A fitted model's guesses for materials that may not exist (not simulated directly)

Calculations on Cs2BaHfO4 (space group I-4) with ML-PBE0 yield an electronic dielectric constant of 2.90. With an ML model of a dielectric-dependent hybrid with spin–orbit coupling, we obtain for the interface of β-Al0.75In0.5Ga0.75O3 with β-(Al0.125Ga0.875)2O3 grown on β-Al0.5In0.25Ga1.25O3(−201) (remark: this method failed a lab check) a conduction band offset Ec(β-Al0.25Ga1.75O3) − Ec(β-Al0.75In0.5Ga0.75O3) of -0.09 eV. Calculations on amorphous As59Mg22Al19 oxide with an ML model of a learned potential yield a density of 3.41 g cm⁻³. Calculations on the interface of GaAsP (43.75% P) with InGaP (87.5% In) grown on Ge(110) with ML-HSE06 with spin–orbit coupling (remark: this method failed a lab check) yield a conduction band offset Ec(In0.875Ga0.125P) − Ec(GaAs0.5625P0.4375) of -0.22 eV.